Machine-learning estimates, not calculations

Rh(001) on LaOBr(001) (matlockite structure) by estimated r²SCAN+rVV10 (remark: this method failed a lab check: a work of adhesion's change between two substrates) -> ideal work of separation 0.79 J/m²
Pm-3m TiRu(110) on I4/mmm Ba2ZrO4(001) by estimated r²SCAN+rVV10 (remark: this method failed a lab check: work of separation) -> ideal work of separation 1.43 J/m²
Cs2GeF6(110)/Ba2BiSbO6(01-12) interface by estimated r²SCAN+rVV10 -> ideal work of separation 0.47 J/m²
RhF3(0001)/rhombohedral Al2O3(0001) interface by estimated r²SCAN+rVV10 -> ideal work of separation 3.36 J/m²
MgCu2(111)/AlSb(111)B interface by estimated r²SCAN+rVV10 (remark: this method failed a lab check: work of separation) -> ideal work of separation 1.9 J/m²
SeO2(100)/SrCl2(111) interface by estimated r²SCAN+rVV10 -> ideal work of separation 0.36 J/m²
Pt(111) in contact with BaSO4(100) by estimated r²SCAN+rVV10 (remark: this method failed a lab check: a work of adhesion's change between two substrates) -> ideal work of separation 0.52 J/m²
R-3m Ba3P2O8(0001) on P63/mmc MoS2(0001) by estimated r²SCAN+rVV10 -> ideal work of separation 0.3 J/m²